# Values estimated by a neural network for real and hypothetical materials

ML-r2SCAN run on Na2Ag4Hg2O3F9 in P21/c finished: electron density-of-states effective mass = 7.7 m_e